Estimates from a network trained on simulations (not simulated directly)

According to an ML model of the study of adsorption in HSE06+D4 (starting from r2SCAN's structures), a ZrNi4B(11-20) slab (P6/mmm) has an adsorption energy of H by HSE06+D4 of -1.1 eV.

At the ML-DFT-r2SCAN level, the (001) surface of Ac4H4OsC3N8 (P-1) shows an ionization potential of 3.4 eV.